# Output of a DFT surrogate (not calculations)

Within ML-r2SCAN, rhombohedral ErLa(BO3)2 [R-3] is found to have a clamped-ion permittivity ε∞ computed with the r2SCAN functional of 3.37.
Within ML-r2SCAN, triclinic BaHg3PbO8 [P1] is found to have an effective mass of a hole (m*h) of 5.1 m_0.
monoclinic zirconium(IV) nitride [C2/m] was studied in ML-r2SCAN, where its high-frequency dielectric constant equals 9.2.
Within ML-HSE06 + SOC, Zn0.375Cd0.625Se/Zn0.4375Cd0.3125Mg0.25S0.1875Te0.8125 (substrate: Zn0.625Cd0.375Se(001)) (remark: this method failed a lab check) is found to have a barrier height for electrons going from the first layer to the second layer of 0.83 eV.